None of the values below was calculated or measured; each is a machine-learned estimate of what the named method would yield. Some random noise has been added.

The predicted film-substrate work of separation (including relaxation, with the impurity remaining on the surface where it is more stable) for the interface between CuPd(110) and Mo₂N(001) containing 0.42 ML of chlorine (remark: this method has passed no lab check, and failed one on pairs that react), using ML-predicted r2SCAN+rVV10, is about 0.73 J/m².
Applied to the Ag(111)/Zr-ended ZrB₂(0001) boundary decorated with an amount of oxygen equivalent to 0.89 ML (remark: not checked against measurements), ML-predicted r2SCAN gives the relaxed separation work (lower of the values for leaving the impurity on the film or on the substrate) as about 0.6 J/m².
Density functional theory with ML-predicted r2SCAN puts the work of adhesion (energy per area to part the interface into relaxed surfaces, leaving the impurity where the energy is lower) for K(110) on LaAlO₃(112̄0) with 6.6e14 chlorine atoms per square centimetre between them (remark: not checked against measurements) at 0.5 J/m².
ML-predicted r2SCAN | TiN(001) on WSi₂(001) with an amount of chlorine equivalent to 0.10 ML between them (remark: not checked against measurements) | interfacial work of separation (both surfaces relaxed, impurity retained by the one that binds it more strongly) | 0.3 J/m²
The work of separation (relaxed, with the impurity staying on whichever surface gives the lower energy) obtained with ML-predicted r2SCAN for the Au(111)/NaF(001) boundary decorated with fluorine impurities at 9.6e14 cm⁻² (remark: not checked against measurements) is 0.3 J/m².
In this work, the separation energy per unit area (after relaxation, impurity kept on the side that minimizes the energy) for the interface between Cu(001) and RuB₂(110) containing boron at 3.4 atoms per nm² (remark: not checked against measurements) at the ML-predicted r2SCAN level is 3.1 J/m².
ML-predicted r2SCAN+rVV10 relaxed separation work for the Ru(0001)-on-tetragonal zirconia-structured HfO₂(001) interface carrying oxygen at a dose of 1.3e15 cm^-2 (remark: this method failed a lab check: a work of adhesion's change between two substrates): about 0.4 J/m².
Density functional theory with ML-predicted r2SCAN+rVV10 puts the film-substrate work of separation (including relaxation, with the impurity remaining on the surface where it is more stable) for the Au(001)/IrSi(011) junction incorporating 4.3 hydrogen atoms per square nanometre (remark: this method has passed no lab check, and failed one on pairs that react) at about 1.99 J/m².
Turning to the Pd(111)-on-PtCoO₂(112̄0) interface carrying 0.61 ML of fluorine (remark: this method has passed no lab check, and failed one on pairs that react), the ML-predicted r2SCAN+rVV10 work of separation amounts to 2.4 J/m².
The ML-predicted r2SCAN number for the separation energy per unit area (after relaxation, impurity kept on the side that minimizes the energy) of an overlayer of Ag(001) on WSi₂(001) with 8.7e14 zirconium atoms per square centimetre at the buried interface (remark: not checked against measurements) is about 2.59 J/m².
For the work of separation after relaxation of Sb(0001)/KMgF₃(110) with 5.3 atoms/nm² of boron between film and substrate (remark: this method failed a lab check: a work of adhesion's change between two substrates), ML-predicted r2SCAN+rVV10 yields 0.3 J/m².
The ML-predicted r2SCAN+rVV10 functional places the work of adhesion (energy per area to part the interface into relaxed surfaces, leaving the impurity where the energy is lower) for Au(111) on Co-ended CoSi(111) with 7.0e14 hydrogen atoms per square centimetre where the two meet (remark: this method has passed no lab check, and failed one on pairs that react) at about 1.7 J/m².
For the relaxed interfacial work of separation of the Sr(001)/BaO-ended BaZrO₃(001) stack with 11.0 atoms/nm² of boron between the layers (remark: this method failed a lab check: a work of adhesion's change between two substrates), ML-predicted r2SCAN+rVV10 yields about 0.75 J/m².
